Estimates, from a fitted model

Columns: ML-estimated atomic volume [Å³/atom]; ML-estimated bulk modulus B [GPa]; ML-estimated highest phonon frequency ω_max [wavenumbers]; ML-estimated Debye temperature [kelvin]
Pccn Tl4Re6S11 22 33.9 420 162
BaCaSe2O6 16.3 43.9 830 297
SmSi6N9 11.4 185 1100 735
YTi4S6 17.6 95 380 439
CsSr2Cr2F11 16.1 38.6 590 308
GaPd5I2 20 41.0 250 167
Nb4VH6C2SeN3 9.9 124 1800 445
RbTb2LiS4 24 47.8 320 282
P21 Na2Zn3P4O14 12.7 45.2 1200 407
P2_1/c Li3DyBr6 26 20.7 260 184
SbF5 (antimony(V) fluoride) 15.1 14.2 750 234
P21/c K2Ag4B0.05Pt3N11.95O24 14.2 27.7 1400 213
RbAl 42 12.3 310 158
Er2NiGe4O12 12.6 126 900 426
Rb2TlAu2.95W0.05 29 32.5 150 120
FeCu0.85Ag0.15O2 11.5 149 680 407
BaCa2 50 14.1 140 166
Rb2LiBi0.92Sb0.08Br6 34 16.0 220 140
P21/m RbC6O3Br2H4F3 14.4 10.1 3200 186
RbCdC3O3N3 15.8 20.9 2000 220
RbSrP3C3O3 18.7 25.2 1700 245
LiBaTa2O6(OH) 12.3 98 1500 388
Li2N2F3 11.1 24.3 1300 365
BaZnScF7 13.3 61 580 345